Values estimated by a neural network for known or invented materials (not first-principles results):

Ti₂₂.₄Bi₁₃.₁O₆₄.₅ glass; ML-r2SCAN+rVV10 (remark: a learned potential made the glass); formation energy -2.68 eV/atom
AgHg2AlTe4 (I-42m); ML-HSE; predicted band gap 0.94 eV
CuO₅Sb₂Sr (P1̄), Cu_Sr; ML-r2SCAN with HSE06 band edges (remark: further charges may be stable); transition level above valence band (0/-1) 1.50 eV
CoEr₃GeS₇ (P6₃); ML-HSE (remark: 4f levels left out); predicted band gap 2.11 eV
LiCuAs (F-43m); ML-r²SCAN; phonon-limited resistivity at 300 K 10.4 μΩ cm
Mn₃Nb₄Ru (P6̄m2); ML-r²SCAN; bulk modulus 157 GPa
KHoSe2 (R-3m); ML-r²SCAN; shear modulus 26.9 GPa
Te₂₂.₂Nb₉.₅O₆₈.₃ glass; ML-r2SCAN+rVV10 (remark: a learned potential made the glass); Young's modulus 54 GPa
SrPr2Te4 (I-42d); ML-HSE (remark: 4f levels left out); predicted band gap 1.73 eV
1L GeS on a Pt(111) electrode; ML-r2SCAN+rVV10; unrelaxed work of separation 2.30 J/m²
Na₇O₃₂Ta₁₆ (I4̄2m); ML-r²SCAN; energy of formation -2.66 eV/atom
Si₂₂.₅W₁₀.₆O₄₆.₈N₂₀.₁ glass; ML-r2SCAN with HSE06's shift (remark: a learned potential made the glass; this method failed a lab check); predicted Tauc gap 3.64 eV
La9GaSe11 (C2); ML-r2SCAN+rVV10; shear modulus 30.8 GPa
GaNb₂Zn₆ (P6/mmm); ML-r2SCAN+rVV10; energy of formation -0.15 eV/atom
Li-terminated LiAlO₂(101) covered by Fe(110); ML-r2SCAN+rVV10 (remark: this method failed a lab check); work of separation 0.97 J/m²
TiAl₃(101) (I4/mmm)/InP(110) (F4̄3m) interface; ML-r2SCAN+rVV10 with HSE06 band edges (remark: this method failed a lab check); electron barrier 0.33 eV
In(101) (I4/mmm)/IrF₃(011̄2) (R3̄c) interface; ML-r2SCAN+rVV10 with HSE06 band edges (remark: this method failed a lab check); electron barrier 2.23 eV
CoNa₆O₈ (Fm3̄m), V_Co[0], Co-rich; ML-r²SCAN; defect formation energy 6.65 eV
Li2SrSiO4 (Ama2); ML-r2SCAN and HSE06; electronic permittivity 2.74
C₃H₆ClN₃O₄ (Cmc2₁); ML-r2SCAN+rVV10; mean electron mass 5.2 m_e
TaN-terminated ε-TaN-type TaN(112̄1) covered by Fe(110); ML-r2SCAN+rVV10 (remark: this method failed a lab check); work of separation 3.57 J/m²
Y3Mg14Al4SnSb2 (Pm); ML-r²SCAN; plasma frequency 2.78 eV
La₂₅.₄₇Hf₁₁.₂₄Ta₀.₇₅O₆₂.₅₅ glass; ML-r2SCAN with HSE06's shift (remark: a learned potential made the glass; this method failed a lab check); predicted Tauc gap 5.19 eV
LaPdPtSr₆ (I4̄2m); ML-r2SCAN+rVV10; energy of formation -0.37 eV/atom
N-terminated Ta₂N(0001) covered by Bi(0001); ML-r2SCAN+rVV10 (remark: this method failed a lab check); work of separation 0.50 J/m²
In₂S₅Te (P2₁2₁2); ML-r2SCAN+rVV10; predicted band gap 1.55 eV
Y6Mg3Al4Si9 (P-4m2), (115) surface; ML-r2SCAN+rVV10; surface energy 1.14 J/m2
1L WSe₂ on a Pt(110) electrode; ML-r2SCAN+rVV10; unrelaxed work of separation 1.38 J/m²
B₆CaO₁₈Sr₆Zr (R3̄), K_Ca, in the growth that favours it most; ML-r2SCAN with HSE06 band edges (remark: further charges may be stable); formation energy with Fermi level in mid gap -0.07 eV
BaTiO₃(100) (Amm2) covered by MgTi₂O₅(023) (Cmcm); ML-r2SCAN+rVV10 with HSE06 band edges; valence offset (film less substrate) -0.38 eV
LaGa₂ in contact with diamond(001); ML-r²SCAN; interface energy 4.08 J/m²
Cu₂GeHgS₃Te (Cm); ML-r²SCAN; mean electron mass 0.102 m_e